Machine-learning estimates, not calculations

hexagonal La2O3, nearest-neighbor pair of interstitial sodium and carbon on the oxygen site by ML-estimated HSE06 (remark: shallow levels aren't counted) -> +1/0 level, VBM-referenced 2.96 eV